Neural-network predictions

Within ML-DFT (r2SCAN), Ti6Re5Ir (space group P63/mmc) is found to have an enthalpy of formation of -0.56 eV per atom.